# Neural-network predictions

ML-DFT (r2SCAN) gives wurtz-stannite CdAg2SiS4 (at a temperature of 300 K) an isotopically pure lattice thermal conductivity of 0.74 W/(m·K).